Surrogate-model predictions

Crystal & Functional & Remark & Result \\
\hline
CaMoO$_4$(112) covered by SrNiF$_6$(10-10) & ML-estimated r2SCAN+rVV10 & - & ideal work of separation (W$_{sep}$) 0.69 J/m^2 \\
Pm-3m YMg(110) on Pm-3m LiTl(111) & ML-estimated r2SCAN+rVV10 & - & ideal work of separation (W$_{sep}$) 1.6 J/m^2 \\
SrTiO$_3$(100) covered by In(101) & ML-estimated r2SCAN+rVV10 & this method failed a lab check: work of separation & ideal work of separation (W$_{sep}$) 0.75 J/m^2 \\
LaP(100) covered by FeSi(110) & ML-estimated r2SCAN+rVV10 & - & ideal work of separation (W$_{sep}$) 1.78 J/m^2 \\
Im-3m Cr(110) on Fddd RuGa2(111) & ML-estimated r2SCAN+rVV10 & this method failed a lab check: work of separation & ideal work of separation (W$_{sep}$) 3.09 J/m^2 \\
LiI(100) covered by Hf$_2$N$_2$S(0001) & ML-estimated r2SCAN+rVV10 & - & ideal work of separation (W$_{sep}$) 0.32 J/m^2 \\
GeSe(100) covered by LaCuOS(101) & ML-estimated r2SCAN+rVV10 & - & ideal work of separation (W$_{sep}$) 0.71 J/m^2 \\
BiOF(001) covered by Cu$_2$ZnSnS$_4$(100) & ML-estimated r2SCAN+rVV10 & - & ideal work of separation (W$_{sep}$) 0.28 J/m^2 \\
TiSi$_2$(001) (Cmcm) covered by V$_3$Sb(100) & ML-estimated r2SCAN+rVV10 & - & ideal work of separation (W$_{sep}$) 3.14 J/m^2 \\
Sn(110) covered by Mg(10-10) & ML-estimated r2SCAN+rVV10 & - & ideal work of separation (W$_{sep}$) 1.3 J/m^2 \\
P21/m ZrS3(001) on P21/c As2Se3(010) & ML-estimated r2SCAN+rVV10 & - & ideal work of separation (W$_{sep}$) 0.26 J/m^2 \\
CaCd$_2$Sb$_2$(10-11) covered by MgCu$_2$(111) & ML-estimated r2SCAN+rVV10 & this method failed a lab check: work of separation & ideal work of separation (W$_{sep}$) 1.53 J/m^2 \\
LiGa(110) covered by Y$_5$Si$_3$(10-10) & ML-estimated r2SCAN+rVV10 & - & ideal work of separation (W$_{sep}$) 1.86 J/m^2 \\
ScB$_{12}$(100) covered by Nb$_3$Ge(100) & ML-estimated r2SCAN+rVV10 & - & ideal work of separation (W$_{sep}$) 5.24 J/m^2 \\
YF$_3$(010) covered by SnTe(100) & ML-estimated r2SCAN+rVV10 & - & ideal work of separation (W$_{sep}$) 0.24 J/m^2 \\
ZnGeO$_3$(0001) covered by cubic La(111) & ML-estimated r2SCAN+rVV10 & this method failed a lab check: work of separation & ideal work of separation (W$_{sep}$) 2.21 J/m^2 \\
KYS$_2$(10-14) covered by CsF(100) & ML-estimated r2SCAN+rVV10 & - & ideal work of separation (W$_{sep}$) 0.69 J/m^2 \\
P63/mcm Hf5Si3(10-10) on Cmcm CrB(010) & ML-estimated r2SCAN+rVV10 & - & ideal work of separation (W$_{sep}$) 4.63 J/m^2 \\
LaOF(001) covered by CoSn(10-10) & ML-estimated r2SCAN+rVV10 & this method failed a lab check: work of separation & ideal work of separation (W$_{sep}$) 1.02 J/m^2 \\
CoSn$_2$(110) covered by Fe(100) & ML-estimated r2SCAN+rVV10 & - & ideal work of separation (W$_{sep}$) 2.61 J/m^2 \\
P-31m CaSb2O6(10-11) on I-42d MgGeAs2(110) & ML-estimated r2SCAN+rVV10 & - & ideal work of separation (W$_{sep}$) 1.09 J/m^2 \\
P6322 BaAl2O4(0001) on Fm-3m BaF2(111) & ML-estimated r2SCAN+rVV10 & - & ideal work of separation (W$_{sep}$) 1.28 J/m^2 \\
I41/amd WB(001) on Fm-3m LiF(100) & ML-estimated r2SCAN+rVV10 & this method failed a lab check: work of separation & ideal work of separation (W$_{sep}$) 0.26 J/m^2 \\
Nb(111) covered by ThRh$_3$(100) & ML-estimated r2SCAN+rVV10 & - & ideal work of separation (W$_{sep}$) 5.63 J/m^2 \\
Ce(001) on TiSi2(111) (C54 structure) & ML-estimated r2SCAN+rVV10 & this method has passed no lab check, and failed one on pairs that react & separation work 2.66 J/m^2 \\
FeAl$_3$Si$_2$(100) covered by Zr$_3$AlN(001) & ML-estimated r2SCAN+rVV10 & - & ideal work of separation (W$_{sep}$) 2.77 J/m^2 \\
I41md TaP(101) on Fm-3m PtSn2(111) & ML-estimated r2SCAN+rVV10 & - & ideal work of separation (W$_{sep}$) 1.7 J/m^2 \\
Cmcm Zr3AlN(021) on I-42d AgAlSe2(101) & ML-estimated r2SCAN+rVV10 & this method failed a lab check: work of separation & ideal work of separation (W$_{sep}$) 2.35 J/m^2 \\
Fm-3m Cu(110) on Pnma Sr3SiO(100) & ML-estimated r2SCAN+rVV10 & this method failed a lab check: work of separation & ideal work of separation (W$_{sep}$) 1.52 J/m^2 \\
R-3c Ti2O3(0001) on Im-3m W(111) & ML-estimated r2SCAN+rVV10 & - & ideal work of separation (W$_{sep}$) 2.83 J/m^2 \\
ScB$_2$(0001) covered by Cu(110) & ML-estimated r2SCAN+rVV10 & - & ideal work of separation (W$_{sep}$) 4.1 J/m^2 \\
LaRhO$_3$(110) covered by NbAu$_2$(10-10) & ML-estimated r2SCAN+rVV10 & this method failed a lab check: work of separation & ideal work of separation (W$_{sep}$) 4.76 J/m^2 \\